These calculated values have been blurred a little, so none is exact

O_i in the 0 charge state in CaF2 (fluorite-type) was studied in approximate r2SCAN, where its kinetic barrier to long-range diffusion (in all three dimensions) equals 0.25 eV.
Within approximate HSE06, diffusing F interstitials in the +1 charge state in SiC (4H) is found to have a migration barrier (within the (0 0 1) plane) of 2.47 eV.
One Ti atom in place of a host Hf atom and N occupying one O site on neighbouring sites in monoclinic HfO2 (P21/c) was studied in approximate HSE06, where its -1/-2 transition level relative to the CBM (downward) equals 1.34 eV.
The -1 state of substitutional N on the Ge sublattice diffusing with a Ge vacancy in Ge (diamond-cubic) was studied in approximate r2SCAN (remark: At the lowest form or the saddle a carrier is only weakly bound, and spreads over much of the supercell), where its migration enthalpy (in all three dimensions) equals 2.25 eV.
Within approximate HSE06, substitutional N on the As site directly beside Te at a site normally held by As in zinc-blende GaAs (remark: the host may rearrange around N_As–Te_As(-1); at or just beyond a band edge in HSE06) is found to have a +1/-1 level relative to the VBM of 1.3 eV.
Within approximate HSE06, a single Al atom replacing Ga and the O interstitial side by side in monoclinic Ga2O3 is found to have a binding energy (positive if they attract) (Al_Ga(0) + O_i(-2) → Al_Ga–O_i(-2)) of -0.21 eV.
Within approximate HSE06, the nearest-neighbour pair of a single C atom replacing Si and one Au atom in place of a host Si atom in diamond cubic Si (remark: at or just beyond a band edge in HSE06) is found to have a location of ε(-1/-2) above the valence band edge of 0.92 eV.
One B atom in place of a host Mg atom immediately neighbouring the B-on-Mg substitution in rock-salt MgO was studied in approximate HSE06, where its transition level above valence band (0/-1) equals 6.02 eV.
Within approximate HSE06, a nearest-neighbor pair of a Zn atom occupying a Cu site and Na in place of one Cu atom in cuprite (Cu2O) is found to have an association energy for Na_Cu(0) + Zn_Cu(-1) → Na_Cu–Zn_Cu(-1) of 1.08 eV.
The first-neighbour pair formed by an extra O atom between lattice sites and the Zr_La substitutional defect in hexagonal La2O3 was studied in approximate HSE06, where its binding energy (positive if they attract) (Zr_La(+1) + O_i(-2) → Zr_La–O_i(-1)) equals 1.3 eV.
Within approximate r2SCAN, Co(i) with charge +1 in MoS2 (P63/mmc) (bulk 2H, unpaired electrons: 2) is found to have a migration energy (within the (0 0 1) plane) of 0.53 eV.
O on the N sublattice with an extra H atom between lattice sites as its nearest neighbour in wurtzite GaN was studied in approximate HSE06, where its binding energy (positive if they attract) (Fermi level at the valence band's top) equals -0.57 eV.
Within approximate HSE06, the Zr_In-V_In complex in bixbyite In2O3 (remark: Zr_In–v_In(+2) can rearrange into a lower defect; the host may rearrange around Zr_In–v_In(+2); the host may rearrange around Zr_In–v_In(+1)) is found to have a +2/+1 thermodynamic level (from VBM) of 1.01 eV.
Zr substituting for Al beside Cl substituting for O in corundum (Al2O3) was studied in approximate HSE06, where its binding energy (attraction positive) for Cl_O(+1) + Zr_Al(+1) → Cl_O–Zr_Al(+2) equals -0.57 eV.
P on Te's site next to P on Te's site in zinc-blende ZnTe was studied in approximate HSE06, where its complex binding energy for total charge -2 equals 0.12 eV.
Within approximate HSE06, the O_N-S_N complex in zinc-blende BN is found to have a binding energy for all-neutral constituents of 1.31 eV.